compound & space group & functional & K [GPa] \\
\hline
Ca$_{3}$ZnSb$_{2}$As & C2/c & ML-r2SCAN+rVV10 & 44 \\
Ga$_{4}$CuPt & F$\bar{4}$3m & ML-r2SCAN meta-GGA & 105 \\
MgNbO$_{3}$ & P$\bar{1}$ & ML-r2SCAN meta-GGA & 170 \\
In4 Pd1 Ru1 Sr2 & #38 & ML-r2SCAN meta-GGA & 51 \\
Sr$_{3}$Sb$_{2}$Te$_{2}$S$_{4}$ & R$\bar{3}$m & ML-r2SCAN+rVV10 & 36 \\
ZnP2O6 & P-31m & ML-r2SCAN meta-GGA & 168 \\
tantalum diphosphide & C2/m & ML-r2SCAN meta-GGA & 168 \\
TeGaSn$_{2}$ & P4/mmm & ML-r2SCAN meta-GGA & 50 \\
MgIr$_{3}$Pd$_{2}$ & P$\bar{3}$m1 & ML-r2SCAN meta-GGA & 233 \\
NiMnAsO$_{6}$ & P$\bar{3}$1c & ML-r2SCAN+U & 163 \\
Ho2WO6 & Cmcm & ML-r2SCAN meta-GGA & 162 \\
Nd2ZnCu2Pd & P-62m & ML-r2SCAN meta-GGA & 81 \\